Please note that all values here are machine-learned estimates of the indicated method's results, not actual calculations or measurements. Some random noise has been added.

Evaluating the neutral-pair binding energy for the V_O defect and a single Ag interstitial in adjacent positions in the tetragonal SrTiO3 lattice with ML-estimated HSE06 gives about 2.2 eV.
Within ML-estimated r2SCAN, the relaxed separation work (lower of the values for leaving the impurity on the film or on the substrate) for the Be(0001)/Mo-ended rhombohedral MoB2-type MoB2(0001) interface with B impurities at 9.6e14 cm⁻² (remark: not checked against measurements) comes to about 3.5 J/m2.
Density functional theory with ML-estimated HSE06 puts the pairwise binding energy for the B interstitial as a nearest neighbour of the W_i defect in CdTe (remark: all defects neutral) at about 3.4 eV.
The ML-estimated HSE06 result for the pair binding energy (energy of the isolated neutral defects minus that of the neutral pair) of the Na-on-Cu substitution as a nearest neighbour of substitutional F on the O site in Cu2O is about 0.8 eV.
In the ML-estimated HSE06 description of one C atom in an interstitial position trapped by a vacancy whose nearest neighbours include three Al in germanium (remark: all defects neutral), the binding energy of the added interstitial is 5.8 eV.
For a system consisting of Nb (bcc) on Ge(001) with the Fe_i defect at the interface (remark: an idealized interface), the ML-estimated r2SCAN interfacial segregation energy is -2.4 eV.
Note that the ML-estimated r2SCAN dopant segregation energy (best interface site relative to the semiconductor interior, negative if the interface is preferred) for the amorphous Tm0.7Al0.3O0.91N0.39/SiGe3(001) interface with B on a host lattice site (remark: an idealized interface; a learned potential made the glass) is -0.7 eV.
Estimated pair binding energy for the nearest-neighbour configuration of the Au_i defect and Ag occupying one Ge site in SiGe, ordered as zinc blende (the real alloy is random) (remark: all defects neutral) (ML-estimated HSE06): 2.12 eV.
What does ML-estimated r2SCAN give for the segregation energy of C substituting for Si at the interface of amorphous ScTaO4 on Si(001) (remark: an idealized interface; a learned potential made the glass)? about -1.1 eV.
The predicted segregation energy per atom (most stable interface position minus a position inside the semiconductor) for interstitial Pd at the junction of ScNi2Ga (relaxed from COD 1523490) and Si(111) (remark: an idealized interface), using ML-estimated r2SCAN, is about -2.1 eV.
Using ML-estimated r2SCAN, we find that the minimum segregation energy (interface minus semiconductor interior, at the most favourable site) for the Ta_i defect placed at the amorphous Dy2O3-on-SiGe(001) interface (remark: an idealized interface; a learned potential made the glass) is about -7.5 eV.
In this work, the defect-defect binding energy for a pair of adjacent defects in InGaAs2 (P-4m2) comprising the Ga monovacancy and the W_i defect (remark: all defects neutral) at the ML-estimated HSE06 level is 3.26 eV.
In this work, the relaxed work of separation (impurity left on the energetically preferred surface) for NiAl(110) on Ni2Si(210) (Co2Si structure) with 1.0e15 atoms/cm² of Al where the two meet (remark: not checked against measurements) at the ML-estimated r2SCAN level is 2.64 J/m².
Using ML-estimated r2SCAN+rVV10, we find that the relaxed interfacial work of separation for the Co(0001)/X2 oxyorthosilicate-type Y2SiO5(001) stack with 0.24 ML of B between the layers (remark: this method failed a lab check: a work of adhesion's change between two substrates) is 1.1 J/m².
For SiO2(101) (α-cristobalite structure) coated with Pd(111), with 8.6e14 B atoms per square centimetre at the boundary (remark: this method failed a lab check: a work of adhesion's change between two substrates), the relaxed separation work expected from ML-estimated r2SCAN+rVV10 is 0.5 J/m2.
The defect binding energy (pair and separate parts all uncharged, positive means bound) that ML-estimated HSE06 assigns to the Sc-on-Si substitution directly beside substitutional Ru on the Ge site in SiGe, ordered as zinc blende (the real alloy is random) is 1.7 eV.
For a single Mo interstitial directly beside substitutional Te on the O site in SnO2, the ML-estimated HSE06 neutral complex binding energy is about 0.3 eV.
Evaluating the pair binding energy (energy of the isolated neutral defects minus that of the neutral pair) for one Ru atom in an interstitial position paired with the H interstitial at nearest-neighbour distance in α-Al2O3 with ML-estimated HSE06 gives 0.2 eV.
